Estimates, from a fitted model

For each compound: ML-estimated Youngs modulus [gigapascals]; ML-estimated bulk modulus [GPa]; ML-estimated volume per atom [Å³/atom]; ML-estimated highest Raman-active frequency [cm-1]
Cd₀.₆Pt₀.₄ (Fm3̄m, #225) is 99 116 19.28 170
AlZr₂N (P6₃/mmc, #194) is 243 156 16.02 520
SiB₄O₄H₁₀ (P2₁, #4) is 19.1 11.9 9.67 3100
Ho₂TaLaO₇ is 203 146 13.74 850
NiSmRbO₃ is 97 76 15.94 620
Ge₀.₇₆Sn₀.₂₄ is 91 68 25.1 280
Fe₁.₇Si₂.₃N₀.₈₆ (I4/mcm, #140) is 301 187 11.24 630
Ti₁.₈₈S₂Sn₁.₁₂ is 118 91 18.07 380